Q: What does ML-r2SCAN+rVV10 give for amorphous Zn44Zr43C13 oxide (remark: a learned potential made the glass)?
A: The E is 108 GPa.

Q: What does ML-r2SCAN give for AgMgPO4 (I-4) (remark: without LO-TO splitting)?
A: The highest phonon wavenumber at q = 0 (without LO–TO splitting) is 1043 cm-1.

Task: estimate the ML-HSEsol result for trigonal BaNa2Cd2SiTe6 (P-3m1).
Answer: formation energy -0.77 eV/atom

Q: What does ML-r2SCAN and r2SCAN+rVV10 give for monoclinic Sr2CaCdS4 (P2/m)?
A: The static k value is 15.7.

Task: estimate the ML-HSE06 result for Ga2Fe2Ru4O11 (P212121).
Answer: electronic contribution to the dielectric constant 6.70

Task: estimate the ML-r2SCAN+rVV10 result for a Th (111) [Fm-3m]/TbAs (100) [Fm-3m] stack (remark: this method failed a lab check).
Answer: work of separation per unit area 1.69 J/m²

Q: What does ML-r2SCAN give for Zr4Si2Ni3P9 (Imm2)?
A: The modulus of rigidity is 81 GPa.

Task: estimate the ML model of the study of adsorption in HSE06 (starting from r2SCAN's structures) result for the (30-32) surface of Ba2SrSi9 (P321).
Answer: DFT-HSE06 adsorption energy of atomic hydrogen -0.56 eV

Q: What does ML-r2SCAN give for Tl2SiS4 (P-1)?
A: The ion-clamped dielectric constant (r²SCAN) is 5.99.

Q: What does ML-r2SCAN+rVV10 with HSE06 band edges give for F-43m AlAs(110) on Fm-3m MnS(100)?
A: The ΔEv (AlAs relative to MnS) is 0.71 eV.

Q: What does ML-r2SCAN give for monoclinic La4N2S3 (C2/m)?
A: The static k value is 17.2.

Task: estimate the ML-r2SCAN+U result for orthorhombic BaHfNi2WO8 (Pnma).
Answer: average linear thermal expansivity at T = 300 K 9.3 ppm/K

Q: What does ML-HSE06 give for FeNiAg2SnBr8F5 (Pmc21)?
A: The estimated band-gap energy is 0.26 eV.

Task: estimate the ML model of a dielectric-dependent hybrid + spin-orbit coupling result for a SrTi0.25Hf0.75O3/AgNbO3 heterostructure, strained to LaLuO3 (001) (remark: this method failed a lab check).
Answer: ΔEc (AgNbO3 relative to SrHf0.75Ti0.25O3) -1.57 eV

Task: estimate the ML-r2SCAN with hybrid band edges result for the 3C-SiC–a-Nb0.9Si0.1O1.67Ta0.19 interface (remark: a learned potential made the glass; this method failed a lab check).
Answer: conduction-edge offset (barrier for electrons) 0.78 eV

Task: estimate the ML-HSE06 + spin-orbit coupling result for a Ga0.3125In0.6875As/Al0.6875In0.3125As heterostructure, strained to InAs0.0625P0.9375 (110) (remark: this method failed a lab check).
Answer: ΔEv (In0.6875Ga0.3125As relative to In0.3125Al0.6875As) 0.34 eV

Q: What does ML-r2SCAN+rVV10 give for Cu(001) on Sn-ended SrSnO3(010) (orthorhombic perovskite structure) (remark: this method failed a lab check)?
A: The interface separation energy is 1.74 J/m².

Task: estimate the ML-r2SCAN+rVV10 result for triclinic C22H24Cd2N6O14 (P-1).
Answer: electron band mass 12.1 m_e

Task: estimate the ML-r2SCAN result for a dilute Si impurity in hexagonal ruthenium metal (P6_3/mmc).
Answer: heat of solution with respect to the pure elemental solute -0.48 eV

Task: estimate the ML-r2SCAN result for orthorhombic InPtGa (Pnma).
Answer: bulk modulus 117 GPa

Task: estimate the ML-r2SCAN result for cubic YScRh2 (Fm-3m).
Answer: modulus of rigidity 42.0 GPa

Task: estimate the ML-r2SCAN+rVV10 with HSE06 band edges result for the Ce (001)/Li2O (111) interface.
Answer: φBn 3.12 eV

Task: estimate the ML-r2SCAN with HSE06's shift result for a-Te–Ba–O (28.6 at.% Te, 7.1 at.% Ba and 64.3 at.% O) (remark: a learned potential made the glass; this method failed a lab check).
Answer: estimated Eg (Tauc) 3.68 eV

Task: estimate the ML-r2SCAN+rVV10 result for monoclinic Ho3SbH4F16 (P2_1).
Answer: bulk modulus 53 GPa